Rough figures, taken from calculations and perturbed at random.

The approximate DFT-HSE06 functional places the binding energy (neutral defects, energy cost of separating the pair) for a Ga vacancy defect complexed with Te replacing As in zincblende GaAs (remark: v_Ga can rearrange into a lower defect) at 1.82 eV.
The predicted binding energy (neutral defects, energy cost of separating the pair) for a Cu interstitial complexed with La replacing Al in sapphire (Al2O3), using approximate DFT-HSE06, is 0.64 eV.
With approximate DFT-HSE06, the binding energy (neutral defects, energy cost of separating the pair) for S replacing N complexed with O replacing N in wurtzite GaN is -0.28 eV.
For a S substitutional complexed with an Al substitutional in C (Fd-3m, no. 227), the approximate DFT-HSE06 binding energy (neutral defects, energy cost of separating the pair) is about 3.91 eV.
For the binding energy (neutral defects, energy cost of separating the pair) of Sn replacing Ga complexed with N replacing O in beta-Ga2O3, approximate DFT-HSE06 yields about 2.6 eV.
The value we adopt for the approximate DFT-HSE06 binding energy (neutral defects, energy cost of separating the pair) of Sn replacing In complexed with Hf replacing In in InGaZnO4 (P2/m, no. 10, alloy in an ordered configuration) is -0.31 eV.
If you need the binding energy (neutral defects, energy cost of separating the pair) for Mg replacing Si complexed with Cl replacing C in 4H-SiC, approximate DFT-HSE06 gives 5.95 eV.
Evaluating the binding energy (neutral defects, energy cost of separating the pair) for an O vacancy defect complexed with an Al vacancy defect in theta-Al2O3 with approximate DFT-HSE06 gives about 7.3 eV.
For a H interstitial complexed with a H interstitial in monoclinic HfO2, we find the approximate DFT-HSE06 binding energy (neutral defects, energy cost of separating the pair) to be 3.7 eV.
Evaluating the binding energy (neutral defects, energy cost of separating the pair) for an O vacancy defect complexed with Ga replacing Sn in alpha-SnO (P4/nmm, no. 129) with approximate DFT-HSE06 gives about 0.6 eV.
The short answer is that the approximate DFT-HSE06 binding energy (neutral defects, energy cost of separating the pair) for Ga replacing Si complexed with Be replacing Si in 4H-SiC (P63mc, no. 186) is about 0.27 eV.
Within the approximate DFT-HSE06 approximation, the binding energy (neutral defects, energy cost of separating the pair) for Y replacing Zr complexed with La replacing Zr in monoclinic ZrO2 takes the value 0.9 eV.
We consider a Ga substitutional complexed with an Al substitutional in diamond-cubic Ge (remark: Al_Ge–Ga_Ge(0) may not be converged), for which the approximate DFT-HSE06 binding energy (neutral defects, energy cost of separating the pair) is about -0.2 eV.
Method: approximate DFT-HSE06; property: binding energy (neutral defects, energy cost of separating the pair); structure: C on Si's site next to a vacancy of Ge in zinc-blende SiGe (F-43m, an ordered alloy) (remark: C_Si–v_Ge(0) can rearrange into a lower defect; C_Si(0) can rearrange into a lower defect; v_Ge(0) can rearrange into a lower defect); value: about 0.06 eV.
Approximate DFT-HSE06 predicts the binding energy (neutral defects, energy cost of separating the pair) for a H interstitial complexed with Si replacing Ga in wurtzite GaN (P63mc, no. 186) to be 1.29 eV.
Within the approximate DFT-HSE06 approximation, the binding energy (neutral defects, energy cost of separating the pair) for a H interstitial complexed with Mg replacing In in zincblende InP takes the value about 2.23 eV.
The predicted binding energy (neutral defects, energy cost of separating the pair) for Mg replacing Al complexed with Ca replacing La in rhombohedral LaAlO3, using approximate DFT-HSE06, is about 1.2 eV.
The binding energy (neutral defects, energy cost of separating the pair) for the O self-interstitial complexed with Ta replacing Zr in baddeleyite (ZrO2), according to approximate DFT-HSE06, is 2.21 eV.
